Calculated results with some random noise added

At the approximate HSE06 level, the first-neighbour pair formed by one Si atom in place of a host C atom and N at a site normally held by C in 4H-SiC shows a transition level above valence band (+1/-1) of 3.16 eV.